Estimated by a model fitted to DFT

Crystal, Space group, Case, Method, Result
silicon, -, V_Si-Be_i pair, surrogate HSE06, "complex binding energy, v_Si(0) + Be_i(+1) → v_Si–Be_i(+1) 2.18 eV"
HfZrO4, Pc, "As substituting for Zr directly beside the O-on-Zr substitution, an ordered alloy", estimated HSE06, binding energy (positive if they attract) (As_Zr(-1) + O_Zr(-2) → As_Zr–O_Zr(-3)) 0.83 eV
monoclinic hafnium(IV) oxide, P21/c, complex of Fe on the Hf site and vanadium at an interstitial site, ML-predicted HSE06, binding energy (positive if they attract) (between neutral defects) 4.7 eV
wurtzite GaN, P63mc, "extra, interstitial fluorine atom beside carbon at a nitrogen site", estimated HSE06, complex binding energy for total charge -1 0.63 eV